All results below come from a machine-learned surrogate that estimates what the named method would give; none is a calculation or measurement. Some random noise has been added.

The work of separation (relaxed, with the impurity staying on whichever surface gives the lower energy) for Mo-ended Mo3Si(001) (A15 structure) coated with Au(111), with a sheet density of 3.5e14 C atoms per cm² at the boundary (remark: not checked against measurements), according to estimated r2SCAN, is 1.8 J/m2.
In this work, the pairing energy (isolated neutral defects minus neutral pair, positive if bound) for a single Cl interstitial next to H substituting for O in Si2N2O (Cmc21) at the estimated HSE06 level is about 2.4 eV.
The neutral-pair binding energy (positive when the pair is more stable than its separate neutral parts) that estimated HSE06 assigns to the nearest-neighbour pair of a single Pt interstitial and Pt at an interstitial site in Si (Fd-3m) is 0.73 eV.
Density functional theory with estimated r2SCAN puts the segregation energy (negative when the best interface site is more stable than a site inside the semiconductor) for an interstitial C atom at the interface of Si(110) with an overlayer of CoSi (FeSi type) (remark: an idealized interface) at -2.1 eV.
Here the relaxed work of separation (cost per unit area of detaching the film, with the impurity on the more favourable face) for In(101) bonded to rock salt-type SrO(001) with an amount of N equivalent to 1/4 ML in between (remark: not checked against measurements) is given by estimated r2SCAN as 0.4 J/m2.
With estimated HSE06, the binding energy (drop in energy from two distant neutral defects to one neutral pair) for the B_Ga substitutional defect and one P atom in place of a host O atom side by side in Ga2O3 is -0.1 eV.
The total binding energy (fully separated minus clustered, neutral charge states throughout) that estimated HSE06 assigns to the Be2Sn2V complex in Ge (Fd-3m) is 2.46 eV.
For the nearest-neighbour configuration of an extra Na atom between lattice sites and Ti on a host lattice site in silicon, the pairing energy (isolated neutral defects minus neutral pair, positive if bound) at the estimated HSE06 level of theory is 0.9 eV.
Estimated r2SCAN | the Hf5Ge3 (Mn5Si3 type)/Si(110) interface with B at a site normally held by Si (remark: an idealized interface) | segregation energy (final minus initial energy as the dopant leaves the semiconductor interior for the best interface site) | about -1.10 eV
According to estimated r2SCAN, the relaxed work of separation for the CoAl(110)/WSi-ended W5Si3-type W5Si3(110) junction incorporating N at 0.12 monolayer coverage (remark: not checked against measurements) equals 2.7 J/m².
For the dopant segregation energy for the WC/Si(111) interface with B at a site normally held by Si (remark: an idealized interface), the estimated r2SCAN value is -0.37 eV.
As for the Cr(110)/Ta-ended tungsten carbide-type TaN(0001) interface after the addition of 1.0e15 Si atoms per square centimetre (remark: this method has passed no lab check, and failed one on pairs that react), the relaxed separation work (lower of the values for leaving the impurity on the film or on the substrate) with estimated r2SCAN+rVV10 comes out at 3.56 J/m2.
The estimated r2SCAN+rVV10 value of the relaxed separation work for TaN(001) (rock salt structure) covered first with O at 0.81 monolayer coverage and then with Ag(111) (remark: this method has passed no lab check, and failed one on pairs that react) is 0.4 J/m².
The estimated HSE06 binding energy for Au on the Si sublattice and the N-on-Ge substitution side by side in SiGe (F-43m) (remark: all defects neutral) is 2.00 eV.
With exchange and correlation described by estimated r2SCAN, the interface segregation energy for an extra H atom between lattice sites at the interface between Sb (arsenic type) and SiGe(001) (remark: an idealized interface) is about -1.10 eV.
